Surrogate-model predictions

compound, symmetry, case, functional, result
monoclinic HfO2, -, first-neighbour pair formed by one O atom in an interstitial position and Al at a site normally held by Hf, estimated HSE06, charge-conserving binding energy for Al_Hf(-1) + O_i(+2) → Al_Hf–O_i(+1) 1.69 eV
diamond cubic Si, Fd-3m, "Ga on Si's site next to interstitial vanadium (V, which isn't a vacancy)", estimated HSE06, Eb (isolated defects minus complex) for (Ga_Si-vanadiumᵢ)⁺ formed from Ga_Si⁻ + vanadiumᵢ²⁺ 1.1 eV
4H-SiC, P63mc, As substituting for Si and the Na_i defect side by side, surrogate HSE06, complex binding energy with E_F at the conduction band's bottom 0.35 eV